# Values estimated by a neural network for materials that may not exist

ML-r²SCAN gives NaCaIrH6 [F-43m] a compression modulus of 47.3 GPa.
ML-r²SCAN+rVV10 with HSE06 band edges predicts that a film of orthorhombic calcium sulfate (001) on tetragonal gold(I) iodide (001) has a valence band offset ΔE_v (positive if lower in AuI) of -3.13 eV.
ML-r²SCAN predicts that Ge2Nb4O11S [Pc] has an electronic part of the relative permittivity (ε_el) of 6.57.
ML-r²SCAN+rVV10 gives amorphous Si73Ba27 oxynitride with 64% N (remark: a learned potential made the glass) a gravimetric density of 3.78 g cm⁻³.